| Compound | Space group | Theory | Electron effective mass [mₑ] |
|---|---|---|---|
| KMo2O5(AsO4) | P-4, #81 | ML-DFT (r2SCAN) | 3.2 |
| Rb2HgV3F12 | P2221 | ML-r2SCAN+U | 12.6 |
| AgPt2S3 | P21/c, #14 | ML-DFT (r2SCAN) | 0.44 |
| Rb3Ba2Ce2Bi5Se14 | R-3m, #166 | ML-r2SCAN+rVV10 | 0.44 |
| SrMoF6 | R-3, #148 | ML-r2SCAN+U | 20.0 |
| K2Ca7Sn7S22 | P21 | ML-r2SCAN+rVV10 | 0.65 |
| Sr5VN5 | Pbcm, #57 | ML-DFT (r2SCAN) | 0.52 |
| AgAlBr3Cl | P1, #1 | ML-r2SCAN+rVV10 | 0.39 |